Formula; Space group; Functional; Maximum plasma frequency [eV]
rhombohedral BaVIn₄GaSi₂; #160; ML-DFT (r2SCAN); 3.3